Surrogate-model predictions

[ML-r2SCAN+rVV10] P-3m1 Ni2In3(10-10) on R-3m Ti8C5(0001): work of separation per unit area = 3.82 J/m2
[ML-r2SCAN+rVV10] cubic YH2(110)/corundum-type Mg4Nb2O9(0001) junction (remark: this method failed a lab check: work of separation): work of separation per unit area = 1.45 J/m2
[ML-r2SCAN+rVV10] I4/mmm MoSi2(001) on I4/mcm RbN3(001) (remark: this method failed a lab check: work of separation): work of separation per unit area = 0.99 J/m2
[ML-r2SCAN+rVV10] cubic HfRu(110)/monoclinic ZrS3(001) junction (remark: this method failed a lab check: work of separation): work of separation per unit area = 2.19 J/m2
[ML-r2SCAN+rVV10] orthorhombic CaAg(111)/orthorhombic V6Si5(010) junction: work of separation per unit area = 2.11 J/m2
[ML-r2SCAN+rVV10] hexagonal PbI2(0001)/cubic Ge(111) junction: work of separation per unit area = 0.32 J/m2
[ML-r2SCAN+rVV10] tetragonal Hf3Si2(100)/HfO2(010) [Pbca] junction (remark: this method failed a lab check: work of separation): work of separation per unit area = 2.64 J/m2
[ML-r2SCAN+rVV10] P-62m Pd2Si(11-21) on P-62m Pt2Ge(11-21): work of separation per unit area = 3.28 J/m2